These calculated values have been blurred a little, so none is exact

wurtzite ZnO, nearest-neighbor pair of N at an O site and substitutional F on the O sublattice; approximate HSE06; defect-pair binding energy for F_O(+1) + N_O(0) → F_O–N_O(+1) -0.36 eV
beta-Si3N4, P substituting for Si paired with the Si vacancy; approximate HSE06 (remark: the host may rearrange around P_Si–v_Si(0); P_Si–v_Si can rearrange into a lower defect; v_Si can rearrange into a lower defect); binding energy for P_Si(+1) + v_Si(-1) → P_Si–v_Si(0) 2.01 eV
bixbyite In2O3 [Ia-3], V_O-H_i complex; approximate HSE06 (remark: the atom fills the vacancy); energy released by the reaction v_O(+1) + H_i(+1) + e⁻ → v_O–H_i(+1) 0.6 eV
wurtzite GaN, complex of a single As atom replacing N and P occupying one N site at nearest-neighbour separation; approximate HSE06; binding energy associated with As_N(0) + P_N(0) → As_N–P_N(0) -0.03 eV
HfSiO4 [I41/amd], N-on-O substitution paired with the N-on-O substitution at nearest-neighbour distance; approximate HSE06 (remark: the host may rearrange around N_O–N_O(+3)); binding energy of the +3 complex 3.62 eV
Hf0.5Zr0.5O2 in hafnia's polar orthorhombic form, with Hf and Zr in alternate (001) planes, vacant O site next to a V_O vacancy; approximate HSE06; binding energy (positive if they attract) (v_O(+1) + v_O(+1) → v_O–v_O(+2)) -0.18 eV
diamond-cubic Ge [Fd-3m], first-neighbour pair formed by an empty Ge lattice site and a single Ge vacancy; approximate HSE06; energy gain upon v_Ge(-2) + v_Ge(-2) → v_Ge–v_Ge(-4) 1.04 eV
β-Ga2O3, Hf_Ga-V_O pair; approximate HSE06; complex binding energy with E_F at the conduction band's bottom -0.87 eV